Estimated by a model fitted to DFT

Calculations on a N_i interstitial beside a vacancy on the O site in monoclinic HfO2 in P21/c with ML-predicted HSE06 yield a binding energy (positive if they attract) (v_O(+2) + N_i(+2) → v_O–N_i(+4)) of -0.22 eV.